{"compound": "In6Au5Zn", "space_group": "Immm", "method": "ML-r²SCAN", "real dielectric function ε_1(633 nm)": -33.1}
{"compound": "Cd5 O4 Se1", "space_group": "R3m, No. 160", "method": "ML-r2SCAN+rVV10 and r2SCAN", "IR intensity of the most intense mode [km/mol]": 1976}
{"compound": "Po3 Pt1 Se11 Tl2", "space_group": "Cmc2_1, No. 36", "method": "ML-r²SCAN", "frequency of the strongest IR mode [cm^-1]": 123}
{"compound": "Ca2 Nb1 Pd4 Sb3", "space_group": "P-4m2, No. 115", "method": "ML-r²SCAN", "Im ε_inter at ħω = 1 eV": 21.4}